Machine-learning estimates, not calculations

Task: estimate the ML-predicted r2SCAN+rVV10 result for P63/mmc C(0001) on Pnma LaGaO3(110) (remark: this method failed a lab check: work of separation).
Answer: W_sep 0.35 J m⁻²